(31-2) Zn₂NiF₆ surface (space group C2/m, No. 12); ML-r2SCAN+U; predicted Eg(surface): 3.87 eV
MnIrZnGa (space group F-43m, No. 216); ML-r2SCAN; R(650 nm): 46.1 %